ML-r2SCAN predicts that the (11-20) surface of Fe2Co2In (R-3m) has a work function Φ of 4.60 eV.
ML-r2SCAN predicts that a (131)-oriented surface of Y7CuS5 (No. 63) has a work function Φ of 2.82 eV.